# Neural-network predictions for real and hypothetical materials (not calculations)

ML-r2SCAN meta-GGA predicts that a-Si20.1Y11.2Ca5.9O62.8 (remark: a learned potential made the glass) has a static dielectric constant ε0 of 9.4.
ML-r2SCAN with HSE06's shift predicts that a-Zr20.7Sn9.5La3.7O66 (remark: a learned potential made the glass; this method failed a lab check) has a predicted band gap energy by the Tauc method of 4.53 eV.
ML-r2SCAN+rVV10 predicts that C10H8ZnClIn3O2 (P2) has a hole eff. mass of 3.3 m₀.
ML-r2SCAN+rVV10 with HSE06 band edges gives a LiBr(100)/Ta3N5(001) heterostructure a valence-band edge of LiBr above that of Ta3N5 of -1.15 eV.
ML-vdW-DF3-opt2 predicts that Cu2BeGeS4 (I-4) has a predicted energy gap of 1.02 eV.
ML-r2SCAN with HSE06's shift predicts that a-Ti29.3Ca6O64.7 (remark: a learned potential made the glass; this method failed a lab check) has a predicted band gap energy by the Tauc method of 4.14 eV.
ML-RPBE gives the W2N3 (10-1) surface (Cm) an E_ads of OH (RPBE) of -1.12 eV.
ML-r2SCAN meta-GGA gives CrCoIr6 (P-6m2) a plasma energy of 4.85 eV.
ML-r2SCAN meta-GGA gives SeOClF (P21) a static k value of 5.78.
ML-HSE06 hybrid DFT gives the point defect Hg(Rh) in HgRh2Se4 (Fd-3m) (remark: further charges may be stable) a trap level Et − Ev (0/-) of 0.33 eV.
ML-RPBE gives the LiYSi (11-21) surface (P-62m) an E_ads of OH (RPBE) of -2.06 eV.
an ML model of a dielectric-dependent hybrid with spin–orbit coupling gives a Ba0.5Pb0.5SnO3/SrTiO3 heterostructure (substrate: SrTiO3(001)) (remark: this method failed a lab check) a valence-band edge of Ba0.5Pb0.5SnO3 above that of SrTiO3 of -0.03 eV.
ML-r2SCAN meta-GGA predicts that AlZnBi3PtAu (F-43m) has a predicted energy gap of 0.00 eV.
ML-r2SCAN+U predicts that the (211) surface of AcGd2Ga5O12 (Ia-3d) has an IP of 5.78 eV.
ML-r2SCAN+rVV10 predicts that RbNClO6 (Pmm2) (remark: without LO-TO splitting) has a highest-frequency Γ mode without LO–TO splitting of 1443 cm^-1.
ML-r2SCAN+rVV10 predicts that Mg4TeSe2S (Pmm2) has a formation enthalpy of -1.38 eV/atom.
ML-r2SCAN+rVV10 gives W(110) on B-ended ScB2(11−21) (aluminium diboride structure) (remark: this method failed a lab check) an ideal work of separation of 5.37 J/m2.
ML-r2SCAN meta-GGA gives the BaHf4(AsO4)6 (01-12) surface (R-3) (from the bulk band edges) an IP of 8.08 eV.
ML-r2SCAN meta-GGA gives Ba2SrSi4Sb6O26 (P-1) (temperature: 300) a κL (avg., isotopically pure, 300 K, r2SCAN-BTE) of 3.3 W m⁻¹ K⁻¹.
ML-r2SCAN+rVV10 predicts that the Mg2ZnAs2 (11-20) surface (P3c1) has a specific surface energy of 0.85 J/m2.
an ML model of a dielectric-dependent hybrid with spin–orbit coupling predicts that a La0.5Bi0.5Al0.75Sc0.25O3/LaAl0.75Lu0.25O3 heterostructure (substrate: KNbO3(001)) (remark: this method failed a lab check) has a conduction-band edge of LaAl0.75Lu0.25O3 above that of La0.5Bi0.5Al0.75Sc0.25O3 of 1.76 eV.
ML-r2SCAN+rVV10 predicts that NaAgCd2Al2Te6 (P1) has a predicted energy gap of 1.76 eV.
ML-r2SCAN+rVV10 predicts that C10H6N4O4Se2 (P2_1/c) has a hole eff. mass of 3.8 m₀.
ML-r2SCAN meta-GGA predicts that RbSi2P3 (C2/c) has an elastic shear modulus of 27.1 GPa.